Estimated by a model fitted to DFT

[ML-estimated r2SCAN+rVV10] LaGa₂ (101̄1) (P6/mmm) with a NiAs (101̄0) (P6₃/mmc) overlayer: work of separation per unit area = 1.9 J/m^2
[ML-estimated r2SCAN+rVV10] HoTl (111) (Pm3̄m) with an AcH₂ (111) (Fm3̄m) overlayer: work of separation per unit area = 1.5 J/m^2